SnSeO4 (Pnma)
functional: ML-r²SCAN and r²SCAN+rVV10
static dielectric constant: 15.0

Pb2In2O7 (Fd-3m)
functional: ML-DFT (r2SCAN)
static dielectric constant: 20.8